Learned estimates of DFT results (not simulated directly):

Compound & Symmetry & System & Method & Remark & Result \\
\hline
ScTa electrode on a-HfO2, with 4.5 interfacial O atoms per nm² & - & - & ML-r2SCAN meta-GGA & a learned potential made the glass & unrelaxed work of separation 3.81 J/m² \\
Mo & Im-3m & dilute Mn impurity & ML-r2SCAN meta-GGA & - & heat of solution from its element 0.24 eV \\